Approximate values from a learned model for real and hypothetical materials (not simulated directly).

With ML-r²SCAN+rVV10 with HSE06 band edges, we obtain for monoclinic MoTe2(001)/BaMg2Sb2(0001) (remark: this method failed a lab check) a Schottky barrier to the conduction band of 1.21 eV. With ML-r²SCAN+rVV10, we obtain for melt-quenched amorphous Ge0.17Sb0.58Te0.1Se0.15 (remark: a learned potential made the glass) a Young's modulus of 30.8 GPa. With ML-HSE06+SOC, we obtain for Si/In0.6875Al0.3125As0.75Sb0.25 on GaAs(001) (remark: this method failed a lab check) a valence band discontinuity ΔEv (positive if higher in Si) of -0.58 eV. Calculations on the (121) face of Sr2FeGe2 [Immm] with an ML model of the study of adsorption in HSE06+D4 (starting from r²SCAN's structures) yield a HSE06-D4 Ead of H of -0.64 eV. Calculations on MgMnB2O6 [R3] with ML-r²SCAN+U and HSE06 yield a high-frequency dielectric constant of 4.30. Calculations on C10H12F6MoN4O6S2 [P-1] with ML-r²SCAN+rVV10 yield an estimated bandgap energy of 2.23 eV. Calculations on scandium in copper at 900 K with ML-r²SCAN yield a ΔG_seg at grain boundaries of -0.78 eV. With ML-r²SCAN, we obtain for Na2BeO2 [Ibam] a formation energy per atom of -2.06 eV atom⁻¹. With an ML model of a dielectric-dependent hybrid+SOC, we obtain for β-In0.25Ga1.75O3/β-AlIn0.5Ga0.5O3 on β-Al0.25In0.25Ga1.5O3(010) (remark: this method failed a lab check) a conduction band discontinuity ΔEc (positive if higher in β-AlIn0.5Ga0.5O3) of 0.29 eV. With ML-r²SCAN+rVV10, we obtain for C4H14Br2N2O [C2/c] a hole effective mass of 7.2 m₀. Calculations on amorphous Si48B42Ta10 oxynitride with 50% N with ML-r²SCAN with HSE06's shift (remark: a learned potential made the glass; this method failed a lab check) yield an estimated Tauc-plot optical bandgap of 3.93 eV. With an ML model of the study of a defect (r²SCAN, against HSE06's band edges), we obtain for a substitutional Na impurity at the Hg site in ordered Hg0.25Zn0.75O [Pmn2_1] (remark: further charges may be stable) a defect formation energy at mid-gap under the most favorable growth conditions of 1.10 eV. With ML-r²SCAN+U, we obtain for SnNi2O4 [I41/amd] (at 300 K) an isotopically pure κph of 20.0 W/m-K. With an ML model of the study of adsorption in HSE06 (starting from r²SCAN's structures), we obtain for the (110) face of NdYbS3 [Cmcm] an Ead of N using HSE06 of 1.87 eV. Calculations on a-Mo0.54W0.46 with ML-r²SCAN (remark: a learned potential made the glass) yield a formation energy of 0.40 eV atom⁻¹. With ML-r²SCAN+rVV10, we obtain for melt-quenched amorphous Zn0.43Sn0.3Ga0.17Hf0.1O1.485 (remark: a learned potential made the glass) a formation energy of -1.97 eV atom⁻¹.